Estimates, from a fitted model

# ML-estimated melting point [K]; ML-estimated elastic modulus E [GPa]; ML-estimated coefficient of thermal conductivity [W/m·K]
Sm₂Sr₆Co₆O₁₇Br₈: 1300, 69, 1.48
Nd₅Sb₃: 2200, 86, 5.2
La₅Ag₃: 1000, 33.2, 5.5
Ba₂MgZnSe₄: 1500, 60, 0.91
TlBO₃: 1300, 120, 7.3
SnSe₁.₉₆S₀.₀₄: 900, 46.1, 4.55
ErBe12: 1900, 272, 51
NdIn₃I₃Cl₉: 600, 19.2, 0.50
IrSi2: 1800, 131, 44.0
GePtAs: 1300, 190, 8.9
SbH₈ClN₄: 470, 23.6, 1.44
rubidium strontium fluoride: 1400, 55, 2.37
C₂O₃: 340, 18.6, 4.47
Sm₃Ir₅S₁₂: 1800, 136, 3.76
Tl₂Si(AsSe₃)₂: 670, 25.8, 0.459
RhAs₆: 1000, 134, 3.18